These calculated values have been blurred a little, so none is exact

Task: estimate the approximate HSE06 result for Si-site Al complexed with Si-site vanadium in 4H-silicon carbide.
Answer: binding energy (EF at midgap, energy cost of separating the pair) 0.05 eV

Q: What does approximate HSE06 give for an extra, interstitial F atom beside a B_Ge substitution in Ge-I?
A: The binding energy (positive if they attract) (B_Ge(-1) + F_i(-1) → B_Ge–F_i(-2)) is -0.52 eV.

Q: What does approximate HSE06 give for the Sn_C-C_i pair in diamond (remark: Sn_C–C_i(0) may not be converged)?
A: The E_B (neutral) is 1.63 eV.

Q: What does approximate HSE06 give for an empty Ca lattice site next to O occupying one F site in CaF2 in Fm-3m (remark: the host may rearrange around O_F–v_Ca(-1); O_F–v_Ca can rearrange into a lower defect; the host may rearrange around v_Ca(0))?
A: The binding energy with pair and constituents neutral is 0.84 eV.

Task: estimate the approximate HSE06 result for substitutional Cd on the In site in the first coordination shell of the Mg-on-In substitution in zinc-blende InP.
Answer: binding energy of the pair in charge state -1 -0.16 eV

Task: estimate the approximate HSE06 result for a single F atom replacing O adjacent to the Mg_Zr substitutional defect in monoclinic ZrO2 (remark: the host may rearrange around F_O–Mg_Zr(+1); the host may rearrange around Mg_Zr(+2)).
Answer: binding energy (positive if they attract) (Fermi level at the host's own trapped hole's level) -0.13 eV

Q: What does approximate HSE06 give for the Mg_Hf-Sc_Hf complex in polar orthorhombic HfO2 (remark: the host may rearrange around Mg_Hf–Sc_Hf(+1); the host may rearrange around Mg_Hf(+1))?
A: The binding energy associated with Mg_Hf(+1) + Sc_Hf(0) → Mg_Hf–Sc_Hf(+1) is 0.46 eV.

Q: What does approximate HSE06 give for the Cu monovacancy adjacent to the Cu vacancy in Cu2O in Pn-3m (remark: the host may rearrange around v_Cu(0))?
A: The binding energy in the neutral charge state is 0.11 eV.